Q: What does ML-HSE06 + spin-orbit coupling give for Al0.75Ga0.25As0.6875Sb0.3125/AlAs, pseudomorphic on GaAs(110) (remark: this method failed a lab check)?
A: The hole barrier from the first layer into the second is 0.76 eV.

Q: What does ML-HSE06 + spin-orbit coupling give for Si0.34375Ge0.65625/Si0.9375Ge0.0625 on Si0.25Ge0.75(001) (remark: this method failed a lab check)?
A: The hole barrier from the first layer into the second is 0.30 eV.

Q: What does ML-HSE06 + spin-orbit coupling give for Al0.5625Ga0.4375As0.9375Sb0.0625/GaAs0.4375Sb0.5625 on AlAs0.625P0.375(001) (remark: this method failed a lab check)?
A: The hole barrier from the first layer into the second is -0.93 eV.

Q: What does ML-HSE06 + spin-orbit coupling give for Ga0.75In0.25Sb/Ga0.4375Al0.5625Sb, pseudomorphic on Al0.0625Ga0.9375Sb(001) (remark: this method failed a lab check)?
A: The hole barrier from the first layer into the second is 0.34 eV.

Q: What does ML-HSE06 + spin-orbit coupling give for In0.5625Al0.25Ga0.1875As/In0.3125Al0.6875As0.9375P0.0625 on InP(110) (remark: this method failed a lab check)?
A: The hole barrier from the first layer into the second is 0.18 eV.

Q: What does ML-HSE06 + spin-orbit coupling give for Zn0.1875Cd0.8125Se/In0.875Ga0.125As0.875Sb0.125 on GaAs(001) (remark: this method failed a lab check)?
A: The hole barrier from the first layer into the second is -1.10 eV.

Task: estimate the ML-HSE06 + spin-orbit coupling result for In0.0625Ga0.9375As/AlAs0.4375Sb0.5625 on InP(001) (remark: this method failed a lab check).
Answer: hole barrier from the first layer into the second 0.13 eV

Task: estimate the ML-HSE06 + spin-orbit coupling result for In0.1875Ga0.8125As0.6875Sb0.3125/Al0.375Ga0.625As0.625Sb0.375, pseudomorphic on InP(001) (remark: this method failed a lab check).
Answer: hole barrier from the first layer into the second 0.14 eV